Formula & Theory & Electron barrier [eV] \\
\hline
Al(111) on top of AlF$_{3}$(01$\bar{1}$2) (rhombohedral trifluoride type) & ML-r²SCAN+rVV10 with HSE06 band edges & 1.67 \\